A fitted model's guesses for possibly hypothetical materials (not simulated directly).

ML-DFT-r2SCAN predicts that CaRh6Zn5 (Immm) has a solar absorptance α_s (opaque) of 37.7 %.
ML-DFT-r2SCAN predicts that Pd12Al3Sb (P4/mmm) has a solar absorptance α_s (opaque) of 37.3 %.
ML-DFT-r2SCAN predicts that GaSn (P2_1/m) has a solar absorptance α_s (opaque) of 15.6 %.
ML-DFT-r2SCAN gives Pt2Si (P6_3/mmc) a solar absorptance α_s (opaque) of 40.0 %.
ML-DFT-r2SCAN gives Al5Ni6P5Pd9 (Pmm2) a solar absorptance α_s (opaque) of 42.9 %.
ML-DFT-r2SCAN predicts that Y2Pt4ZnSi3 (P-4m2) has a solar absorptance α_s (opaque) of 41.4 %.
ML-DFT-r2SCAN gives La2Co2Sn (Immm) a solar absorptance α_s (opaque) of 44.3 %.
ML-DFT-r2SCAN gives Ca2NiRu3Al2 (P3m1) a solar absorptance α_s (opaque) of 41.5 %.
ML-DFT-r2SCAN predicts that Ba2Ag3AlSn4 (P-4m2) has a solar absorptance α_s (opaque) of 44.5 %.
ML-DFT-r2SCAN predicts that Pd12Au3Mn (P4/mmm) has a solar absorptance α_s (opaque) of 29.9 %.
ML-DFT-r2SCAN predicts that La4Ti3AsP3Rh (P-62m) has a solar absorptance α_s (opaque) of 50.4 %.
ML-DFT-r2SCAN gives SNb5C6 (C2/m) a solar absorptance α_s (opaque) of 48.2 %.
ML-DFT-r2SCAN gives Ti3Mn4Al9Cu2Au6 (Pmma) a solar absorptance α_s (opaque) of 41.9 %.
ML-DFT-r2SCAN gives TaRh2Zn (I4/mmm) a solar absorptance α_s (opaque) of 44.4 %.
ML-DFT-r2SCAN gives Sr3Zn4Ga3SnAu8 (C2/m) a solar absorptance α_s (opaque) of 28.4 %.
ML-DFT-r2SCAN predicts that K2Ga9Hg12Ir6Pt3 (F-43m) has a solar absorptance α_s (opaque) of 43.9 %.
ML-DFT-r2SCAN gives W2NiPt (P4/mmm) a solar absorptance α_s (opaque) of 34.5 %.
ML-DFT-r2SCAN gives BaAgTiGa (F-43m) a solar absorptance α_s (opaque) of 46.6 %.
ML-DFT-r2SCAN predicts that MgPdZn2Ga (Cmcm) has a solar absorptance α_s (opaque) of 30.6 %.
ML-DFT-r2SCAN predicts that Y7MnZnPt2Au (R-3m) has a solar absorptance α_s (opaque) of 43.4 %.
ML-DFT-r2SCAN predicts that TaRhGa (P-62m) has a solar absorptance α_s (opaque) of 45.4 %.
ML-DFT-r2SCAN predicts that BaNiGa4 (Pmma) has a solar absorptance α_s (opaque) of 41.4 %.
ML-DFT-r2SCAN gives Ce3Zr3CuTe2 (P1) a solar absorptance α_s (opaque) of 45.7 %.
ML-DFT-r2SCAN gives ScPd6Ga4 (P-6m2) a solar absorptance α_s (opaque) of 39.7 %.
ML-DFT-r2SCAN predicts that Zr2Se3 (P-31c) has a solar absorptance α_s (opaque) of 57.3 %.
ML-DFT-r2SCAN predicts that Gd2AlSc2 (C2/c) has a solar absorptance α_s (opaque) of 44.3 %.
ML-DFT-r2SCAN predicts that SrCu2Si (P6_3/mmc) has a solar absorptance α_s (opaque) of 44.3 %.
ML-DFT-r2SCAN gives Zr5In2Pt (P2_12_12_1) a solar absorptance α_s (opaque) of 42.8 %.
ML-DFT-r2SCAN predicts that Sr2Y3Mg8ScAg10 (P1) has a solar absorptance α_s (opaque) of 29.0 %.
ML-DFT-r2SCAN predicts that Ca5Zn2Ga2BiPd10 (P3m1) has a solar absorptance α_s (opaque) of 38.0 %.
ML-r2SCAN+rVV10 predicts that Fr3CaMg3Bi8 (C2/m) has a solar absorptance α_s (opaque) of 56.1 %.
ML-DFT-r2SCAN gives Zr2Ir3In2 (P2_1/m) a solar absorptance α_s (opaque) of 46.9 %.